Ga$_3$PO$_3$ (space group C2/m) by ML-hybrid DFT (HSE06) → optical permittivity ε$_{opt}$ 5.0
Cu$_2$OF$_3$ (space group Pm) by ML-hybrid DFT (HSE06) → optical permittivity ε$_{opt}$ 4.6